Machine-learning estimates for materials that may not exist (not calculations).

We ran ML-r2SCAN and r2SCAN+rVV10 on YPTe2 (space group P3m1, #156) and found that its electronic dielectric constant is 11.6. When the (023) surface of Au4InBi (space group Cmcm) is calculated with ML-r2SCAN meta-GGA, the workfunction is 4.42 eV. We ran ML-r2SCAN meta-GGA on SrHo2PdO5 (space group P4/mbm, #127) (temp. 300 K) and found that its isotopically pure lattice thermal conductivity is 2.69 W/(m K). We ran an ML model of a learned potential on melt-quenched amorphous La–Si–Ti–O (17.8 at.% La, 14.2 at.% Si, 4.4 at.% Ti and 63.7 at.% O) and found that its mass density is 4.68 g/cc. We ran ML-r2SCAN meta-GGA on SrLaAuH6 (space group P63/m) and found that its estimated band gap is 1.63 eV. We ran ML-r2SCAN meta-GGA on a-FeTaSiB (atomic ratio Fe:Ta:Si:B = 56:12:14:18) (remark: a learned potential made the glass) and found that its mass density is 8.59 g/cc. When NpTi2SbO9 (space group Imma, #74) is calculated with ML-r2SCAN meta-GGA, the E_f is -2.79 eV per atom. When SrSbF7 (space group Imma, #74) is calculated with ML-HSE06 hybrid DFT, the electronic dielectric constant is 1.98.